Machine-learning estimates, not calculations

Within estimated r2SCAN+rVV10, P63/mmc MnAs(10-10) on P63/mmc Ta2GaC(0001) is found to have a work of separation of 3.21 J/m².
Within estimated r2SCAN+rVV10, a film of tetragonal Zr3Te(100) on hexagonal LiPd(10-10) is found to have a work of separation of 3.18 J/m².
Within estimated r2SCAN+rVV10, R-3m TlBiS2(10-14) on P42/mnm TiO2(101) is found to have a work of separation of 0.78 J/m².
Within estimated r2SCAN+rVV10, a film of fcc Th(100) on orthorhombic RuAs2(010) (remark: this method failed a lab check: work of separation) is found to have a work of separation of 2.67 J/m².
a film of orthorhombic Sr2PdO3(001) on trigonal HfS2(0001) was studied in estimated r2SCAN+rVV10, where its work of separation equals 0.49 J/m².
Immm Ti3B4(001) on P-3m1 CaMg2Sb2(10-11) was studied in estimated r2SCAN+rVV10 (remark: this method failed a lab check: work of separation), where its work of separation equals 1.31 J/m².
Within estimated r2SCAN+rVV10, a film of tetragonal Sr2Nb5O9(001) on tetragonal SrS2(112) (remark: this method failed a lab check: work of separation) is found to have a work of separation of 1.05 J/m².
a film of rhombohedral MoS2(0001) on defect chalcopyrite ZnAl2Se4(100) was studied in estimated r2SCAN+rVV10, where its work of separation equals 0.16 J/m².
a film of orthorhombic Ag3Sn(001) on fcc Pb(100) was studied in estimated r2SCAN+rVV10, where its work of separation equals 1.12 J/m².
a film of monoclinic BiSe2(100) on zinc-blende ZnTe(100) was studied in estimated r2SCAN+rVV10, where its work of separation equals 0.66 J/m².
a film of hexagonal TaB2(10-11) on β-Lu2Si2O7(010) was studied in estimated r2SCAN+rVV10 (remark: this method failed a lab check: work of separation), where its work of separation equals 0.83 J/m².
a film of rhombohedral MnTiO3(01-12) on cubic GaP(110) was studied in estimated r2SCAN+rVV10, where its work of separation equals 0.66 J/m².
Within estimated r2SCAN+rVV10, a film of CsCl-type PrHg(110) on tetragonal CuGaS2(103) (remark: this method failed a lab check: work of separation) is found to have a work of separation of 1.98 J/m².
a film of hexagonal Sr(0001) on tetragonal MnPd(110) was studied in estimated r2SCAN+rVV10, where its work of separation equals 2.07 J/m².
Within estimated r2SCAN+rVV10, P4/nmm Ta2Se(001) on P42/mnm SnO2(100) (remark: this method failed a lab check: work of separation) is found to have a work of separation of 0.51 J/m².
a film of hexagonal PtSn(10-11) on hexagonal TaS2(0001) was studied in estimated r2SCAN+rVV10, where its work of separation equals 1.32 J/m².
a film of rhombohedral NaHF2(01-12) on HfO2(001) [Pbca] was studied in estimated r2SCAN+rVV10, where its work of separation equals 1.44 J/m².
a film of orthorhombic ZrGe2(010) on rhombohedral KYS2(10-11) was studied in estimated r2SCAN+rVV10 (remark: this method failed a lab check: work of separation), where its work of separation equals 0.8 J/m².
Within estimated r2SCAN+rVV10, a film of cubic YZn(100) on C15 YNi2(111) is found to have a work of separation of 3.11 J/m².
Pm-3m NbO(110) on P4/nmm AgLaOS(001) was studied in estimated r2SCAN+rVV10 (remark: this method failed a lab check: work of separation), where its work of separation equals 2.01 J/m².
Within estimated r2SCAN+rVV10, a film of cubic ScSe(100) on L12 HfIr3(110) is found to have a work of separation of 3.62 J/m².
Within estimated r2SCAN+rVV10, a film of tetragonal Sn(101) on rhombohedral Pt2Te3(0001) is found to have a work of separation of 0.53 J/m².
a film of cubic HfB12(110) on rhombohedral Ag3AsSe3(11-20) was studied in estimated r2SCAN+rVV10 (remark: this method failed a lab check: work of separation), where its work of separation equals 2 J/m².
Within estimated r2SCAN+rVV10, a film of hexagonal Ta5N6(10-10) on trigonal SrSb2O6(10-12) (remark: this method failed a lab check: work of separation) is found to have a work of separation of 2.98 J/m².